Machine-learning estimates, not calculations

ML-estimated HSE06 gives a nearest-neighbor pair of N on the O site and a Cd_Hf substitution in monoclinic HfO2 a neutral-state association energy of 3.07 eV.

surrogate r2SCAN predicts that Re_int in the +1 charge state in SiC in P63mc (4H) has a diffusion barrier of 2.83 eV.

ML-estimated r2SCAN predicts that interstitial niobium diffusion in Al2O3 in C2/m (θ-phase, charge +3) has a hopping barrier for long-range diffusion of 1.72 eV.